ML-r2SCAN with HSE06 band edges predicts that Li_Be in BeZnS₂ in Pmn2₁ (Δμ at the growth limit of lowest defect ΔHf) (remark: further charges may be stable) has a formation energy with Fermi level at valence band top (charge -1) of 1.59 eV.

ML-r2SCAN+rVV10 with HSE06 band edges gives V_Sb in GeSb₄S₇ in P3̄m1 (Δμ at the growth limit of lowest defect ΔHf) (remark: further charges may be stable) a formation energy with Fermi level at valence band top (charge -1) of 0.90 eV.

ML-r2SCAN+rVV10 with HSE06 band edges gives Sn_In in In₃AlSb₄ in I4̄2m (Δμ at the growth limit of lowest defect ΔHf) (remark: further charges may be stable) a formation energy with Fermi level at valence band top (charge -1) of 2.06 eV.

ML-r2SCAN+rVV10 with HSE06 band edges gives interstitial Te in Ba3TiTe5 in I4/mcm (in the growth that favours it most) (remark: further charges may be stable) a formation energy with Fermi level at valence band top (charge -1) of 2.34 eV.

ML-r2SCAN+rVV10 with HSE06 band edges gives Mg_Ga in Ga₄GeSb₂Te in I4̄2m (Δμ at the growth limit of lowest defect ΔHf) (remark: further charges may be stable) a formation energy with Fermi level at valence band top (charge -1) of 1.44 eV.

ML-r2SCAN with HSE06 band edges gives V_Cs in Cs₆HF₅ in C2/m (Δμ at the growth limit of lowest defect ΔHf) (remark: further charges may be stable) a formation energy with Fermi level at valence band top (charge -1) of 2.46 eV.

ML-r2SCAN with HSE06 band edges predicts that N_O in baghdadite (Ca₃ZrSi₂O₉) (Δμ at the growth limit of lowest defect ΔHf) (remark: further charges may be stable) has a formation energy with Fermi level at valence band top (charge -1) of 4.38 eV.

ML-r2SCAN+rVV10 with HSE06 band edges predicts that Hᵢ in AgMg₂InTe₄ in I4̄2m (Δμ at the growth limit of lowest defect ΔHf) (remark: further charges may be stable) has a formation energy with Fermi level at valence band top (charge -1) of 3.04 eV.

ML-r2SCAN with HSE06 band edges predicts that Br_S in olivine-type Ca₂SiS₄ (Δμ at the growth limit of lowest defect ΔHf) (remark: further charges may be stable) has a formation energy with Fermi level at valence band top (charge -1) of 4.81 eV.

ML-r2SCAN with HSE06 band edges predicts that Zr_Au in Au₃POS₃ in Cm (Δμ at the growth limit of lowest defect ΔHf) (remark: further charges may be stable) has a formation energy with Fermi level at valence band top (charge -1) of 6.29 eV.

ML-r2SCAN with HSE06 band edges predicts that interstitial H in BaSr2MgSi2O8 in P-3m1 (in the growth that favours it most) (remark: further charges may be stable) has a formation energy with Fermi level at valence band top (charge -1) of 6.91 eV.

ML-r2SCAN with HSE06 band edges predicts that N_O in X1-La₂SiO₅ (Δμ at the growth limit of lowest defect ΔHf) (remark: further charges may be stable) has a formation energy with Fermi level at valence band top (charge -1) of 4.23 eV.

ML-r2SCAN with HSE06 band edges gives V_S in CdGaSbS in R3m (Δμ at the growth limit of lowest defect ΔHf) (remark: further charges may be stable) a formation energy with Fermi level at valence band top (charge -1) of 2.27 eV.

ML-r2SCAN+rVV10 with HSE06 band edges gives Bi_Ge in Ge₂P₂Se₆O in R3m (Δμ at the growth limit of lowest defect ΔHf) (remark: further charges may be stable) a formation energy with Fermi level at valence band top (charge -1) of 2.04 eV.

ML-r2SCAN with HSE06 band edges predicts that Mg_Lu in Lu₂TeO₆ in P2₁2₁2₁ (Δμ at the growth limit of lowest defect ΔHf) (remark: further charges may be stable) has a formation energy with Fermi level at valence band top (charge -1) of 3.38 eV.

ML-r2SCAN with HSE06 band edges gives P_Si in MnAlSi in I4mm (Δμ at the growth limit of lowest defect ΔHf) (remark: further charges may be stable) a formation energy with Fermi level at valence band top (charge -1) of 3.88 eV.

ML-r2SCAN+rVV10 with HSE06 band edges predicts that Ir on Mg's site in MgZnTe2 in I-42d (in the growth that favours it most) (remark: further charges may be stable) has a formation energy with Fermi level at valence band top (charge -1) of 3.55 eV.

ML-r2SCAN with HSE06 band edges gives Cr_Li in Li₂CN₂ in I4/mmm (Δμ at the growth limit of lowest defect ΔHf) (remark: further charges may be stable) a formation energy with Fermi level at valence band top (charge -1) of 7.93 eV.

ML-r2SCAN with HSE06 band edges gives Co_Ca in SrCaSn in Pnma (Δμ at the growth limit of lowest defect ΔHf) (remark: further charges may be stable) a formation energy with Fermi level at valence band top (charge -1) of 2.03 eV.

ML-r2SCAN+rVV10 with HSE06 band edges predicts that Sn_Sb in ZnGa₄Sb₄Te in F4̄3m (Δμ at the growth limit of lowest defect ΔHf) (remark: further charges may be stable) has a formation energy with Fermi level at valence band top (charge -1) of 0.51 eV.

ML-r2SCAN with HSE06 band edges predicts that Ti_Ga in GaAlO₃ in C2/m (Δμ at the growth limit of lowest defect ΔHf) (remark: further charges may be stable) has a formation energy with Fermi level at valence band top (charge -1) of 6.72 eV.

ML-r2SCAN with HSE06 band edges gives Hᵢ in hexagonal perovskite Ba₅Ta₄O₁₅ (Δμ at the growth limit of lowest defect ΔHf) (remark: further charges may be stable) a formation energy with Fermi level at valence band top (charge -1) of 5.77 eV.

ML-r2SCAN with HSE06 band edges predicts that Co_Be in Ag₂BeSiSe₄ in I4̄ (Δμ at the growth limit of lowest defect ΔHf) (remark: further charges may be stable) has a formation energy with Fermi level at valence band top (charge -1) of 2.07 eV.

ML-r2SCAN with HSE06 band edges gives Be vacancy in Mn6Be2SnGe3O16 in P2 (in the growth that favours it most) (remark: further charges may be stable) a formation energy with Fermi level at valence band top (charge -1) of 4.01 eV.

ML-r2SCAN with HSE06 band edges gives V_Ra in RaZnGe₂As₄ in I4̄ (Δμ at the growth limit of lowest defect ΔHf) (remark: further charges may be stable) a formation energy with Fermi level at valence band top (charge -1) of 1.55 eV.

ML-r2SCAN with HSE06 band edges predicts that As_S in LiRhS₂ in R3̄m (Δμ at the growth limit of lowest defect ΔHf) (remark: further charges may be stable) has a formation energy with Fermi level at valence band top (charge -1) of 2.02 eV.

ML-r2SCAN with HSE06 band edges predicts that Hᵢ in Sc₂(CN₂)₃ in R3̄c (Δμ at the growth limit of lowest defect ΔHf) (remark: further charges may be stable) has a formation energy with Fermi level at valence band top (charge -1) of 4.59 eV.

ML-r2SCAN with HSE06 band edges predicts that Cr_Ti in Ca₃TiZr₂N₆ in C2/m (Δμ at the growth limit of lowest defect ΔHf) (remark: further charges may be stable) has a formation energy with Fermi level at valence band top (charge -1) of 1.57 eV.

ML-r2SCAN with HSE06 band edges predicts that V_Cu in Cu₆Hg₃Bi₄S₁₂ in R3 (Δμ at the growth limit of lowest defect ΔHf) (remark: further charges may be stable) has a formation energy with Fermi level at valence band top (charge -1) of 0.60 eV.

ML-r2SCAN with HSE06 band edges gives S_Al in Li₂Al₂SeS₃ in C2 (Δμ at the growth limit of lowest defect ΔHf) (remark: further charges may be stable) a formation energy with Fermi level at valence band top (charge -1) of 5.19 eV.

ML-r2SCAN with HSE06 band edges predicts that Hᵢ in LiGeBO₄ in I4̄ (Δμ at the growth limit of lowest defect ΔHf) (remark: further charges may be stable) has a formation energy with Fermi level at valence band top (charge -1) of 7.12 eV.

ML-r2SCAN with HSE06 band edges predicts that Sc_Cs in CsIn₅S₈ in C2/m (Δμ at the growth limit of lowest defect ΔHf) (remark: further charges may be stable) has a formation energy with Fermi level at valence band top (charge -1) of 4.94 eV.